# Predictions of a model fitted to DFT (not simulated directly)

[ML-DFT (r2SCAN)] Al3Sn on amorphous HfO2 (remark: a learned potential made the glass): work of separation W_sep without relaxation = 1.76 J/m2
[ML-DFT (r2SCAN)] crystalline Ta₃Pt gate on ZrO₂, with 7 interfacial O atoms per nm² (remark: a learned potential made the glass): work of separation W_sep without relaxation = 3.16 J/m2
[ML-DFT (r2SCAN)] BaNi gate on Al₂O₃ (remark: a learned potential made the glass): work of separation W_sep without relaxation = 1.88 J/m2
[ML-DFT (r2SCAN)] crystalline W₃ScN₄ gate on Al₂O₃, with 4.5 interfacial O atoms per nm² (remark: a learned potential made the glass): work of separation W_sep without relaxation = 3.76 J/m2
[ML-DFT (r2SCAN)] crystalline HfTi gate on Al₂O₃ (remark: a learned potential made the glass): work of separation W_sep without relaxation = 4.25 J/m2
[ML-DFT (r2SCAN)] RuAu gate on SiO₂ (remark: a learned potential made the glass): work of separation W_sep without relaxation = 0.06 J/m2
[ML-DFT (r2SCAN)] HfLu on amorphous HfO2 (remark: a learned potential made the glass): work of separation W_sep without relaxation = 3.94 J/m2
[ML-DFT (r2SCAN)] crystalline Pd₃Ti gate on HfO₂, with 2 interfacial O atoms per nm² (remark: a learned potential made the glass): work of separation W_sep without relaxation = 3.46 J/m2
[ML-DFT (r2SCAN)] largely disordered PbRh on amorphous ZrO2 with 2 O/nm² between them (remark: a learned potential made the glass): work of separation W_sep without relaxation = 1.74 J/m2
[ML-DFT (r2SCAN)] Ba₃Tl gate on HfO₂ (remark: a learned potential made the glass): work of separation W_sep without relaxation = 2.33 J/m2
[ML-DFT (r2SCAN)] crystalline MoVN2 on amorphous Al2O3 with 7 O/nm² between them (remark: a learned potential made the glass): work of separation W_sep without relaxation = 2.76 J/m2
[ML-DFT (r2SCAN)] MoZn gate on HfO₂ (remark: a learned potential made the glass): work of separation W_sep without relaxation = 1.24 J/m2
[ML-DFT (r2SCAN)] MoSr gate on ZrO₂ (remark: a learned potential made the glass): work of separation W_sep without relaxation = 2.81 J/m2
[ML-DFT (r2SCAN)] Pd₃Ba gate on Al₂O₃ (remark: a learned potential made the glass): work of separation W_sep without relaxation = 1.30 J/m2
[ML-DFT (r2SCAN)] SbZr gate on ZrO₂, with 7 interfacial O atoms per nm² (remark: a learned potential made the glass): work of separation W_sep without relaxation = 3.47 J/m2
[ML-DFT (r2SCAN)] crystalline Hf₃WN₄ gate on Al₂O₃ (remark: a learned potential made the glass): work of separation W_sep without relaxation = 1.05 J/m2
[ML-DFT (r2SCAN)] crystalline Ni₃Ti gate on Al₂O₃, with 2 interfacial O atoms per nm² (remark: a learned potential made the glass): work of separation W_sep without relaxation = 3.07 J/m2
[ML-DFT (r2SCAN)] largely disordered La₃Ru gate on Al₂O₃ (remark: a learned potential made the glass): work of separation W_sep without relaxation = 3.56 J/m2
[ML-DFT (r2SCAN)] Ti₃Ni gate on Al₂O₃ (remark: a learned potential made the glass): work of separation W_sep without relaxation = 3.61 J/m2
[ML-DFT (r2SCAN)] crystalline Mo3WN4 on amorphous ZrO2 (remark: a learned potential made the glass): work of separation W_sep without relaxation = 2.41 J/m2
[ML-DFT (r2SCAN)] Lu₃Pd gate on Al₂O₃, with 7 interfacial O atoms per nm² (remark: a learned potential made the glass): work of separation W_sep without relaxation = 3.53 J/m2
[ML-DFT (r2SCAN)] crystalline WZn gate on Al₂O₃ (remark: a learned potential made the glass): work of separation W_sep without relaxation = 2.05 J/m2
[ML-DFT (r2SCAN)] crystalline Pt₃W gate on HfO₂ (remark: a learned potential made the glass): work of separation W_sep without relaxation = 2.41 J/m2
[ML-DFT (r2SCAN)] Hf₃Pb gate on SiO₂ (remark: a learned potential made the glass): work of separation W_sep without relaxation = 0.96 J/m2